Values estimated by a neural network for real and hypothetical materials (not simulated directly)

When the (010) surface of PdTaBO6 in P2/c (from the bulk band edges) is calculated with ML-r²SCAN, the E_vac − E_VBM is 7.8 eV.

We ran ML-r²SCAN on PdV₃ in Pm3̄n and found that its resistivity ρ at 300 K is 113 μΩ·cm.

When crystalline Zr3MoN4 on amorphous HfO2 with 7 O/nm² between them is calculated with ML-r²SCAN (remark: a learned potential made the glass), the unrelaxed Wad is 4.6 J/m^2.

When VTiTbN₄ in Pnma is calculated with ML-HSE, the optical permittivity ε_opt is 8.

When BaNi12Si6 in R-3m is calculated with ML-r²SCAN, the plasma frequency ωp is 3.0 eV.

We ran ML-r²SCAN on HoBaP₂ in Pnma and found that its plasma frequency ωp is 1.9 eV.

When the In₀.₃₇₅Al₀.₅₆₂₅Ga₀.₀₆₂₅As/MgS₀.₃₁₂₅Se₀.₄₃₇₅Te₀.₂₅ interface (substrate: InP(110)) is calculated with ML-HSE06 + spin-orbit coupling (remark: this method failed a lab check), the valence band offset (In₀.₃₇₅Al₀.₅₆₂₅Ga₀.₀₆₂₅As relative to MgS₀.₃₁₂₅Se₀.₄₃₇₅Te₀.₂₅) is 1.1 eV.

We ran an ML model of the study of a defect (r2SCAN+rVV10, against HSE06's band edges) on H at an interstitial site in B₄As₃S₄ in P312 (remark: further charges may be stable) and found that its ΔHf of the defect at EF = E_VBM + Eg/2 in its most favorable growth limit is 1.9 eV.

When Zr₁₆PdMg₁₅N₃₂ in I4̄m2 is calculated with ML-r²SCAN, the shear modulus G is 140 GPa.

We ran ML-r²SCAN on the (111) facet of Rh₃Sr₂ in Cmcm and found that its adsorption energy E_ads of H at the r2SCAN level is -0.9 eV.

We ran ML-r²SCAN on AlGaN₂ (0001̄) contacted by ScAg₄ and found that its specific interfacial energy is 0.8 J/m^2.

When MnLi₅Se₄ in P1̄ is calculated with ML-r2SCAN+U, the mh* is 1.8 m_0.

We ran ML-r2SCAN+rVV10 on Cu(001) on LaGaO3(120) (orthorhombic perovskite structure) (remark: this method failed a lab check) and found that its work of interfacial separation per unit area is 1.2 J/m^2.

We ran ML-r²SCAN on a solid solution of magnesium in copper at a temperature of 650 K and found that its grain boundary segregation free energy is -0.5 eV.

When ZnGeB₂O₆ in R3̄ is calculated with ML-HSE, the predicted Eg is 6.1 eV.

When Ni₇Sb₁₆SeS₃₂ in C2/m is calculated with ML-HSE, the predicted Eg is 1.3 eV.

When amorphous Ga₉Ge₁₇Te₁₈Se₅₆ is calculated with ML-r2SCAN with HSE06's shift (remark: a learned potential made the glass; this method failed a lab check), the predicted Tauc gap energy ET is 1.2 eV.

We ran ML-r²SCAN on the (104) surface of Ag9Sn9Ge7Sb3Ru3 in P4/mmm and found that its surface formation energy is 0.6 J/m^2.

When Nb on Zr's site in Sr7Zr(AlO3)6 in R-3 is calculated with ML-r2SCAN with HSE06 band edges (remark: further charges may be stable), the E(0/+) - E_VBM is 3.8 eV.

When a S vacancy defect in stannite SnCdAg₂S₄ (at the allowed chemical potentials that minimize its formation energy) is calculated with ML-r2SCAN+rVV10 with HSE06 band edges (remark: further charges may be stable), the defect formation energy with EF halfway between the VBM and CBM is 1.6 eV.

We ran ML-r2SCAN+U on TiCd₂F₈ in C2 and found that its shear modulus G is 21 GPa.

When Cd₄Si₇Pd₁₆O in P31m is calculated with ML-r²SCAN, the plasma frequency ωp is 3.4 eV.

We ran ML-r2SCAN+rVV10 on AlAuP₂Se₆ in C2 and found that its shear modulus G is 14 GPa.

We ran ML-r2SCAN+rVV10 on the (10-2) surface of BaAuVTe3 in P21/m and found that its E_vac − EF is 4.4 eV.

When Ti₆₂Y₂₇Sr₁₁ glass is calculated with ML-r²SCAN (remark: a learned potential made the glass; the modulus is about 15% above a fully relaxed glass's), the Young modulus is 44 GPa.

When amorphous (SiO₂)₀.₆₁₂(MgO)₀.₁₉₇(Y₂O₃)₀.₀₉₃(TiO₂)₀.₀₉₈ is calculated with ML-r²SCAN (remark: a learned potential made the glass), the predicted band gap (tail states included) is 3.4 eV.

When the (110) facet of SP in Fm3̄m is calculated with ML-r²SCAN, the surface formation energy is 0.1 J/m^2.

When the (221) facet of GaPO₄ in P4̄2₁m is calculated with ML-r²SCAN, the E_vac − E_VBM is 8.0 eV.

When CoGdZnO₄ in Imma is calculated with ML-r2SCAN+U, the predicted Eg is 1.6 eV.

When amorphous Si₉As₄₀Te₄₁Se₁₀ is calculated with ML-r2SCAN+D3 (remark: a learned potential made the glass), the energy of formation (E_form) is 0.1 eV atom⁻¹.

We ran ML-RPBE on the (101̄1) facet of Co₂TeSb in P6̄m2 and found that its E_ads of CO (RPBE) is -1.4 eV.

When YScB₂O₆ in R3̄ (temperature: 300) is calculated with ML-r²SCAN, the isotope-pure κph at room temperature, averaged over directions (BTE, r2SCAN) is 9 W/(m·K).